Compound	Space group	Method	r2SCAN band gap with spin-orbit coupling [eV]
CoAl5Te3O18	P321, no. 150	ML-r2SCAN with spin–orbit coupling	1.96
ordered Rb0.8Na0.2Br	P3m1, no. 156	ML-r2SCAN with spin–orbit coupling	4.42
Na2Sc2SnO6	C2/m	ML-r2SCAN with spin–orbit coupling	4.33
C2H8NCl	P2_1/m, no. 11	ML-r2SCAN with spin–orbit coupling	6.22